Surrogate-model predictions

* Fm-3m Au(100) on P63mc KSnAs(10-10): ML-predicted r²SCAN+rVV10 (remark: this method failed a lab check: work of separation) work of separation per unit area 1.22 J m-2
* Pm$\bar{3}$m ZrIr$_{3}$(111) on Im$\bar{3}$m V(111): ML-predicted r²SCAN+rVV10 work of separation per unit area 5.23 J m-2
* Fm-3m Cu(100) on P-3m1 ZrS2(0001): ML-predicted r²SCAN+rVV10 (remark: this method failed a lab check: work of separation) work of separation per unit area 1.2 J m-2
* Cmcm NiB(010) on P$\bar{4}$3m Cu$_{3}$TaTe$_{4}$(110): ML-predicted r²SCAN+rVV10 (remark: this method failed a lab check: work of separation) work of separation per unit area 0.89 J m-2
* P6$_{3}$/mmc Mg(0001) on P$\bar{3}$m1 TiTe$_{2}$(0001): ML-predicted r²SCAN+rVV10 work of separation per unit area 0.73 J m-2
* Pt(111)/SiC(110) (zinc blende structure): ML-predicted r²SCAN+rVV10 (remark: this method failed its lab check) interface separation energy 4.16 J m-2
* Pnnm PtGe$_{2}$(101) on Pm$\bar{3}$m NbO(100): ML-predicted r²SCAN+rVV10 work of separation per unit area 2.94 J m-2
* P42/n Zr3Si(110) on Pnma Cr3C2(001): ML-predicted r²SCAN+rVV10 work of separation per unit area 4.19 J m-2
* Pm-3m ZrRu(100) on Fm-3m PbTe(100): ML-predicted r²SCAN+rVV10 (remark: this method failed a lab check: work of separation) work of separation per unit area 2.62 J m-2
* I4/mmm In(001) on I4/mcm Hf$_{2}$Ge(211): ML-predicted r²SCAN+rVV10 work of separation per unit area 2.17 J m-2
* Pnma FeB(001) on Pm$\bar{3}$m ScPt$_{3}$(110): ML-predicted r²SCAN+rVV10 work of separation per unit area 3.89 J m-2
* P63/mmc Zr(0001) on P63/mmc Tm(10-11): ML-predicted r²SCAN+rVV10 work of separation per unit area 2.83 J m-2